Machine-learning estimates, not calculations

crystal	method	remark	work of separation [J/m²]
Nb2C (201) deposited on CaCrO4 (110)	ML-predicted r2SCAN+rVV10	this method failed a lab check: work of separation	2.3
Cmcm La3TaO7(110) on I4/mmm Ba2HfS4(110)	ML-predicted r2SCAN+rVV10	-	0.92
monoclinic HfO2 (11-1) deposited on YPtSb (100)	ML-predicted r2SCAN+rVV10	-	1.11
InTe (100) deposited on IrO2 (110)	ML-predicted r2SCAN+rVV10	-	1.86
Zr5Si3 (10-10) deposited on BaTe2 (112)	ML-predicted r2SCAN+rVV10	this method failed a lab check: work of separation	2.14
InGaO3 (11-20) deposited on KMnF3 (100)	ML-predicted r2SCAN+rVV10	-	1.45
CaF2 (111) deposited on Cs2HgO2 (101)	ML-predicted r2SCAN+rVV10	-	0.18
Nb-terminated 211 MAX-structured Nb2AlC (0001)–Sb (0001) interface	ML-predicted r2SCAN+rVV10	this method has passed no lab check, and failed one on pairs that react	2.22
Pnma NiGe(101) on Pnma NiSi(001)	ML-predicted r2SCAN+rVV10	-	3.25
Ta(110) on W2C(101) (ζ-Fe2N structure)	ML-predicted r2SCAN+rVV10	this method has passed no lab check, and failed one on pairs that react	5.06
P4/mmm CoPt(001) on F-43m AlAs(100)	ML-predicted r2SCAN+rVV10	this method failed a lab check: work of separation	3.05
LaCuO3 (11-20) deposited on Ir2P (110)	ML-predicted r2SCAN+rVV10	-	2.1
SiTe2 (10-10) deposited on FeSn (20-21)	ML-predicted r2SCAN+rVV10	-	1.31
LaCuO3 (11-20) deposited on Cu2SnTe3 (010)	ML-predicted r2SCAN+rVV10	-	0.82
P6/mmm NdGa2(0001) on Fm-3m YH2(111)	ML-predicted r2SCAN+rVV10	-	1.61
KAlF4 (001) deposited on KI (100)	ML-predicted r2SCAN+rVV10	-	0.21
InPO4 (011) deposited on ZnAl2Se4 (100)	ML-predicted r2SCAN+rVV10	-	1.41
P-6m2 NbN(10-10) on R-3m RbLuSe2(10-11)	ML-predicted r2SCAN+rVV10	this method failed a lab check: work of separation	0.33
aluminium diboride-structured YB2 (10−11)–Ca (001) interface	ML-predicted r2SCAN+rVV10	this method has passed no lab check, and failed one on pairs that react	1.71
P4/mmm CoPt(001) on Cmcm ZrSi2(021)	ML-predicted r2SCAN+rVV10	-	4.13
Pnnm PtGe2(101) on P-3m1 CaCd2Sb2(10-11)	ML-predicted r2SCAN+rVV10	this method failed a lab check: work of separation	1.04
P63/mmc La(0001) on Pm-3m MgAu(110)	ML-predicted r2SCAN+rVV10	-	2.01
Mo2N (101) deposited on YGe (001)	ML-predicted r2SCAN+rVV10	-	3.12
Cmcm ZrGe2(001) on I4/mmm Gd2BiO2(103)	ML-predicted r2SCAN+rVV10	-	1.39
PdCu3 (111) deposited on Ge2ON2 (010)	ML-predicted r2SCAN+rVV10	this method failed a lab check: work of separation	1.99
TiIr3 (111) deposited on NbRh3 (111)	ML-predicted r2SCAN+rVV10	-	6.04
P4/mbm YB4(100) on P6422 TaSi2(10-11)	ML-predicted r2SCAN+rVV10	-	2.45
Na (100) deposited on SrBi2O4 (100)	ML-predicted r2SCAN+rVV10	this method failed a lab check: work of separation	0.31
CrB-structured TaB (101)–Ag (001) interface	ML-predicted r2SCAN+rVV10	this method has passed no lab check, and failed one on pairs that react	2.33
P4/mmm CuAu(001) on Fm-3m Pd(111)	ML-predicted r2SCAN+rVV10	-	3.92
Y2C (10-14) deposited on Tb (10-11)	ML-predicted r2SCAN+rVV10	-	1.8
MnPt (101) deposited on Co2B (110)	ML-predicted r2SCAN+rVV10	-	3.7